Rough figures, taken from calculations and perturbed at random.

Turning to migration of the S_O–V_O pair in θ-Al2O3 (C2/m, q=0) (remark: At the highest saddle the closed shell isn't the lowest electronic state), the approximate r2SCAN upper bound on the 3D migration barrier amounts to 5.61 eV.
This section concerns interstitial Sb (Sb_i) diffusion in monoclinic ZrO2 (P2_1/c, q=+5) (remark: r2SCAN's barrier changed by -0.31 eV from the smaller supercell to the larger, so it may not be converged in the cell's size), whose upper bound on the 3D migration barrier in approximate r2SCAN is 2.7 eV.
With approximate r2SCAN, the upper bound on the 3D migration barrier for interstitial Pd (Pd_i) diffusion in GaN (q=+2, unpaired electrons: 2) (remark: If the spin changes on the way, to 0 unpaired electrons, the barrier in r2SCAN could be as low as 0.41 eV; If the spin changes on the way, to 0 unpaired electrons, the barrier in HSE06 could be as low as 0.44 eV) is about 1.13 eV.
Checked the approximate r2SCAN upper bound on the 3D migration barrier for interstitial Sn (Sn_i) diffusion in zircon-type HfSiO4 (I4_1/amd, q=0) (remark: The lowest form's or the saddle's largest moves, in the smaller cell and then in HSE06, add up to over 0.8 Å, so HSE06's value is less sure) and got about 1.12 eV.
The entry for interstitial As (As_i) diffusion in rutile GeO2 (P4_2/mnm, q=+5) records the approximate r2SCAN upper bound on the migration barrier in the (0 0 1) plane as about 2.3 eV.
Here the upper bound on the migration barrier in the (0 1 0) plane for interstitial Al (Al_i) diffusion in polar orthorhombic HfO2 (Pca2_1, q=+3) (remark: 1 of the search's elastic bands or relaxations gave no result, which could hide a lower path) is given by approximate r2SCAN as about 2.61 eV.
